# Surrogate-model predictions for possibly hypothetical materials

[ML-r2SCAN] Ga4LaZn3 (P4/mmm): bulk modulus = 78 GPa
[ML-r2SCAN] Cr4Ge5V2 (Ibam), neutral vacancy on the Ge sublattice (v_Ge), Ge-rich regime: ΔE_f = 1.30 eV
[ML-r2SCAN+rVV10] tetragonal PtS(110) deposited on hexagonal SrAgP(0001) (remark: this method failed a lab check): work of separation = 1.71 J m⁻²
[ML-r2SCAN on a learned potential's paths] Ni4Pd5 (I4/mmm), Pd migration by the vacancy mechanism, path: the easiest: activation energy for migration = 0.85 eV
[ML-HSE06] H3KN4O4Re2 (P21/c): estimated energy band gap = 4.15 eV
[ML-r2SCAN] glassy TaGeB (atomic ratio Ta:Ge:B = 11:50:39) (remark: a learned potential made the glass): density ρ = 6.79 g/cc
[an ML model of the study of a defect (r2SCAN, against HSE06's band edges)] GaN4Tl3 (Pm), substitutional Rh on the Tl site (RhTl) (remark: further charges may be stable): mid-gap defect formation energy in the most favourable chemical-potential limit = 1.63 eV
[ML-r2SCAN] Ca2GaIn2 (C2/m): shear modulus = 27.8 GPa
[ML-HSE06] O32Rh14S7Sc2Se(110) surface (I41/amd), from the bulk band edges: ionisation energy = 5.96 eV
[an ML model of a dielectric-dependent hybrid+SOC] β-Al0.5Ga1.5O3/β-Al1.25Ga0.75O3 on β-Al0.5In0.25Ga1.25O3(001) (remark: this method failed a lab check): valence band offset ΔE_v (positive if lower in β-Al1.25Ga0.75O3) = 0.22 eV
[ML-r2SCAN] Li2CdSi4Ge (F-43m): clamped-ion permittivity ε_∞ computed with the r2SCAN functional = 14.9
[ML-r2SCAN with HSE06 band edges] GdO3Y (Ibca), substitutional N on the O site (NO), defect formation energy minimized over growth conditions (remark: further charges may be stable): ΔH_f (E_F = E_VBM + E_g/2) = 1.70 eV
[ML-r2SCAN] Co6HfInSi4 (P21/m): estimated energy band gap = 0.00 eV
[an ML model of a dielectric-dependent hybrid+SOC] KNb0.25Ta0.75O3/SrSnO3, (001) orientation, at the in-plane lattice constant of SrTiO3 (remark: this method failed a lab check): valence band offset ΔE_v (positive if lower in SrSnO3) = 0.47 eV
[ML-HSE06] Nb3N5 (Cmcm), interstitial N (remark: further charges may be stable): (0/−1) thermodynamic transition level above the valence band edge = 1.61 eV
[ML-HSE06] Hf3Pt3As4 (I-43d), (211) surface, from the bulk band edges: ionisation energy = 5.24 eV
[ML-r2SCAN] AuPd3 (I4/mmm), single Au ↔ Pd site swap, charge: 0: energy required to interchange two atoms on nearby lattice sites = 0.17 eV
[ML-r2SCAN] glassy WPbN (atomic ratio W:Pb:N = 46:27:27) (remark: a learned potential made the glass; the modulus is about 15% above a fully relaxed glass's): tensile modulus = 78 GPa
[ML-r2SCAN] TlCa3N3 (P4/mmm): estimated energy band gap = 0.00 eV
[ML-r2SCAN] MnN2 (Pnnm): electron-phonon resistivity at 300 K = 38.0 micro-ohm cm
[ML-r2SCAN] Al6Ca3CuNi4 (P4/mmm): E_f = -0.40 eV/atom
[ML-r2SCAN+rVV10 with HSE06 band edges] Os(0001)/ZnO(11−20) (wurtzite type) interface: n-type SBH = 0.21 eV
[ML-HSE06+SOC] In0.25Al0.125Ga0.625N/In0.0625Al0.4375Ga0.5N, (10−10) orientation, at the in-plane lattice constant of Al0.1875Ga0.8125N (remark: this method failed a lab check): valence band offset ΔE_v (positive if lower in In0.0625Al0.4375Ga0.5N) = 0.40 eV
[ML-r2SCAN] AuFe3Ni3Rh (F-43m): electron-phonon resistivity at 300 K = 6.3 micro-ohm cm